Estimated by a model fitted to DFT

At the ML-r²SCAN+rVV10 level, BP(100) on a LiF(100) substrate shows a work of separation of 0.32 J m-2. According to ML-r²SCAN+rVV10, I-4 Cu2ZnSnS4(100) on Pm-3m TlBr(100) has a work of separation of 0.26 J m-2. According to ML-r²SCAN+rVV10, a film of Al(001) on AlPO$_4$(10$\bar{1}$2) (remark: this method failed a lab check: a work of adhesion's change between two substrates) has a work of separation of 0.71 J m-2. According to ML-r²SCAN+rVV10, SmSF(001) on a Ga$_2$AsP(112) [zincblende (110)] substrate has a work of separation of 0.52 J m-2. At the ML-r²SCAN+rVV10 level, FeAs$_2$(101) on a SnO$_2$(100) substrate shows a work of separation of 1.17 J m-2. At the ML-r²SCAN+rVV10 level, cubic TaN(100) on a SrTe(100) substrate (remark: this method failed a lab check: work of separation) shows a work of separation of 0.75 J m-2. According to ML-r²SCAN+rVV10, Pm-3n W(100) on Pm-3n V3Sn(100) has a work of separation of 6.01 J m-2. At the ML-r²SCAN+rVV10 level, Na$_3$As(0001) on a Ba$_3$V$_2$O$_8$(0001) substrate shows a work of separation of 0.83 J m-2. At the ML-r²SCAN+rVV10 level, NbRh$_3$(110) on a tetragonal BaTiO$_3$(110) substrate (remark: this method failed a lab check: work of separation) shows a work of separation of 2.27 J m-2. At the ML-r²SCAN+rVV10 level, SrMg$_2$Sb$_2$(0001) on a Rb$_2$PtS$_2$(011) substrate shows a work of separation of 0.43 J m-2. At the ML-r²SCAN+rVV10 level, WC(10$\bar{1}$1) on a PrSF(001) substrate (remark: this method failed a lab check: work of separation) shows a work of separation of 2.03 J m-2. At the ML-r²SCAN+rVV10 level, Pm-3m TaIr3(111) on P4/nmm BiOCl(001) (remark: this method failed a lab check: work of separation) shows a work of separation of 0.53 J m-2.